Machine-learning estimates, not calculations

formula; functional; remark; work of separation [J/m²]
CoAl (110) [Pm-3m]/BaMg2As2 (0001) [P-3m1]; estimated r²SCAN+rVV10; this method failed a lab check: work of separation; 1.48
Pd4Se (001) [P-421c]/PmPo (100) [Fm-3m]; estimated r²SCAN+rVV10; -; 2.53
TiAl (001) [P4/mmm]/Pd20Te7 (11-20) [R-3]; estimated r²SCAN+rVV10; -; 3.98
Ga2O3 (01-12) [R-3c]/ZrO2 (100) [Pca21]; estimated r²SCAN+rVV10; -; 2.35
Cmcm TlI(111) on Pnnm FeAs2(010); estimated r²SCAN+rVV10; -; 0.48
Ir2Si (001) [Pnma]/ScSi (111) [Cmcm]; estimated r²SCAN+rVV10; -; 4.01
ScNi2 (111) [Fd-3m]/GaAs (111)B [F-43m]; estimated r²SCAN+rVV10; this method failed a lab check: work of separation; 2.75
Y5Ge3 (0001) [P63/mcm]/Li3P (10-10) [P63/mmc]; estimated r²SCAN+rVV10; this method failed a lab check: work of separation; 1.52
Cu (110) [Fm-3m]/Cs2Se3 (110) [Cmc21]; estimated r²SCAN+rVV10; this method failed a lab check: work of separation; 1.06
Ta2Te3 (20-1) [C2/m]/TaN (100) [Fm-3m]; estimated r²SCAN+rVV10; -; 1.11
Re(0001) on Mo2N(100) (anti-anatase structure); estimated r²SCAN+rVV10; this method has passed no lab check, and failed one on pairs that react; 4.09
Fd-3m MgCu2(111) on Fm-3m Ir(100); estimated r²SCAN+rVV10; -; 4.76